Machine-learning estimates, not calculations

## bixbyite In2O3 in Ia-3, Al replacing In neighboring Sc replacing In (Al_In–Sc_In)
surrogate HSE06 results
binding energy (positive if they attract) (between neutral defects): -0.02 eV

## HfZrO4 in Pc, Mg on Zr's site next to interstitial F, an ordered alloy
ML-estimated HSE06 results
binding energy (positive if they attract) (between neutral defects): 0.65 eV

## 2H-WSe2 in P63/mmc, B on W's site next to P on Se's site
estimated HSE06 results
binding energy (positive if they attract) (Fermi level at the valence band's top): 0.63 eV

## corundum (Al2O3), interstitial Fe neighboring the O self-interstitial (Fe_i–O_i)
ML-predicted HSE06 results
binding energy (positive if they attract) (Fe_i(+2) + O_i(0) → Fe_i–O_i(+2)): 0.68 eV

## monoclinic ZrO2 in P21/c, Sc on Zr's site next to interstitial Li
ML-predicted HSE06 results
binding energy (positive if they attract) (Fermi level at the host's own trapped hole's level): 0.12 eV

## beta-Ga2O3 in C2/m, S on O's site next to interstitial C
ML-predicted HSE06 results
binding energy (positive if they attract) (S_O(+4) + C_i(+2) → S_O–C_i(+6)): -1.77 eV

## cubic Sc2O3 in Ia-3, O vacancy neighboring interstitial Ni (V_O–Ni_i)
surrogate HSE06 results
binding energy (positive if they attract) (between neutral defects): 0.97 eV

## quartz (SiO2) in P3_221, I replacing O neighboring S replacing O (I_O–S_O)
ML-predicted HSE06 results
binding energy (positive if they attract) (Fermi level at mid-gap): 0.36 eV

## ferroelectric orthorhombic HfO2, Mg replacing Hf neighboring interstitial Ni (Mg_Hf–Ni_i)
surrogate HSE06 results
binding energy (positive if they attract) (Fermi level at the conduction band's bottom): -0.12 eV

## zincblende GaAs, Zn replacing Ga neighboring interstitial Cr (Zn_Ga–Cr_i)
surrogate HSE06 results
binding energy (positive if they attract) (Zn_Ga(-1) + Cr_i(+2) → Zn_Ga–Cr_i(+1)): 0.86 eV

## 3C-SiC in F-43m, Al on Si's site next to Pd on Si's site
ML-predicted HSE06 results
binding energy (positive if they attract) (Al_Si(-1) + Pd_Si(+1) → Al_Si–Pd_Si(0)): 0.46 eV

## hexagonal GeO2, N replacing O neighboring Se replacing O (N_O–Se_O)
ML-estimated HSE06 results
binding energy (positive if they attract) (Fermi level at mid-gap): 0.39 eV

## beta-Si3N4 in P63/m, Si on N's site next to Sr on Si's site
ML-estimated HSE06 results
binding energy (positive if they attract) (Si_N(+2) + Sr_Si(+1) → Si_N–Sr_Si(+3)): 5.74 eV

## wurtzite AlN in P6_3mc, Fe replacing Al neighboring Zn replacing Al (Fe_Al–Zn_Al)
ML-estimated HSE06 results
binding energy (positive if they attract) (Fe_Al(-1) + Zn_Al(-1) → Fe_Al–Zn_Al(-2)): -0.49 eV

## wurtzite GaN in P63mc, vacancy of Ga next to interstitial Cu
surrogate HSE06 results
binding energy (positive if they attract) (v_Ga(+1) + Cu_i(+1) → v_Ga–Cu_i(+2)): 2.03 eV

## rhombohedral LaAlO3 in R-3c, Be on La's site next to F on O's site
ML-HSE06 results
binding energy (positive if they attract) (Be_La(+1) + F_O(+1) → Be_La–F_O(+2)): 0.32 eV